A fitted model's guesses for known or invented materials.

V(110)/AlN(10−10) was studied in ML-r2SCAN+rVV10 with HSE06 band edges, where its electron barrier equals 2.60 eV.
Within ML-r2SCAN+rVV10 with HSE06 band edges, Bi(0001)/La2SiO5(−101) is found to have an electron barrier of 3.26 eV.
Cu3Au(111)/LiYF4(101) was studied in ML-r2SCAN+rVV10 with HSE06 band edges, where its electron barrier equals 4.41 eV.
Within ML-r2SCAN+rVV10 with HSE06 band edges, Pt(111)/Na2O(111) is found to have an electron barrier of 2.66 eV.
Pt(001)/SnO2(110) was studied in ML-r2SCAN+rVV10 with HSE06 band edges, where its electron barrier equals 0.23 eV.
CuPd(110)/KBr(110) was studied in ML-r2SCAN+rVV10 with HSE06 band edges, where its electron barrier equals 2.36 eV.
Cd(0001)/Mg2SiO4(100) was studied in ML-r2SCAN+rVV10 with HSE06 band edges, where its electron barrier equals 3.17 eV.
Ru(0001)/Ta2O5(100) was studied in ML-r2SCAN+rVV10 with HSE06 band edges, where its electron barrier equals 1.21 eV.
Within ML-r2SCAN+rVV10 with HSE06 band edges, Sn(100)/KCl(110) is found to have an electron barrier of 2.94 eV.
Au(111)/AlF3(01−12) was studied in ML-r2SCAN+rVV10 with HSE06 band edges, where its electron barrier equals 2.30 eV.
Within ML-r2SCAN+rVV10 with HSE06 band edges, Tl(0001)/Sr2TiO4(001) is found to have an electron barrier of 0.93 eV.
Co(0001) on YVO4(110) (zircon structure) was studied in ML-r2SCAN+rVV10 with HSE06 band edges, where its electron barrier equals 0.43 eV.
Rh(001)/YAlO3(001) was studied in ML-r2SCAN+rVV10 with HSE06 band edges, where its electron barrier equals 3.89 eV.
Cr(110) on Si-ended La2SiO5(010) (X1 oxyorthosilicate structure) was studied in ML-r2SCAN+rVV10 with HSE06 band edges, where its electron barrier equals 1.84 eV.
Ga(010)/ScN(001) was studied in ML-r2SCAN+rVV10 with HSE06 band edges, where its electron barrier equals -0.23 eV.
Co(0001)/Ta2O5(110) was studied in ML-r2SCAN+rVV10 with HSE06 band edges, where its electron barrier equals 1.75 eV.
Within ML-r2SCAN+rVV10 with HSE06 band edges, AgMg(110)/LiGaO2(010) is found to have an electron barrier of 1.20 eV.
Within ML-r2SCAN+rVV10 with HSE06 band edges, Zn(0001)/La2O3(0001) is found to have an electron barrier of 2.05 eV.
Within ML-r2SCAN+rVV10 with HSE06 band edges, Tl(0001)/BaF2(110) is found to have an electron barrier of 3.38 eV.
Pb(111)/HfSiO4(100) was studied in ML-r2SCAN+rVV10 with HSE06 band edges, where its electron barrier equals 2.26 eV.
Within ML-r2SCAN+rVV10 with HSE06 band edges, Ru(0001)/AlF3(01−12) is found to have an electron barrier of 2.34 eV.
Within ML-r2SCAN+rVV10 with HSE06 band edges, Pt3Sn(111) on LaInO3(100) (orthorhombic perovskite structure) is found to have an electron barrier of 2.03 eV.
Ag(001)/LiF(110) was studied in ML-r2SCAN+rVV10 with HSE06 band edges, where its electron barrier equals 5.96 eV.
Within ML-r2SCAN+rVV10 with HSE06 band edges, Ti(0001) on La2SiO5(100) (X1 oxyorthosilicate structure) is found to have an electron barrier of 1.52 eV.